Rough figures, taken from calculations and perturbed at random

approximate HSE06 run on 4H-CSi, B–B complex (B_Si–B_Si) finished: (−/2−) thermodynamic transition level above the valence band edge = 0.81 eV
approximate HSE06 run on monoclinic HfO2 in P21/c, La on Hf's site next to interstitial Li (remark: some electrons of La_Hf–Li_i(-2) may be the host's own; some electrons of Li_i(-1) may be the host's own) finished: association energy (energy cost of separating the pair) for La_Hf[−] + Li_i[−] ⇌ (La_Hf–Li_i)[2−] = -0.02 eV
approximate HSE06 run on c-Si, Ge–Au complex (Ge_Si–Au_Si) finished: association energy (energy cost of separating the pair) for E_F at the VBM = 0.01 eV
approximate HSE06 run on O2Zr in P4_2/nmc, migration of the F interstitial, tetragonal, q=-1 (remark: With this defect the whole of the smaller supercell can distort from the tetragonal structure, and fall in r2SCAN by 0.4 eV) finished: migration barrier for 3D percolation = 1.13 eV
approximate r²SCAN run on GeO2 in P3_121, migration of the Ni interstitial, α-quartz, q=+1, unpaired electrons: 1 finished: ΔE_m ([0 0 1] direction) = 0.62 eV
approximate HSE06 run on wurtzite GaN, H–As complex (H_i–As_N) finished: association energy (energy cost of separating the pair) for As_N[0] + H_i[+] ⇌ (As_N–H_i)[+] = 0.2 eV
approximate HSE06 run on beta-Ga2O3, Mo-for-Ga substitution (Mo_Ga) finished: (+/0) thermodynamic transition level below the conduction band edge = 1.08 eV
approximate HSE06 run on Al2O3 in R-3c, migration of the H interstitial, corundum, q=-1 finished: migration barrier for 3D percolation = 1.43 eV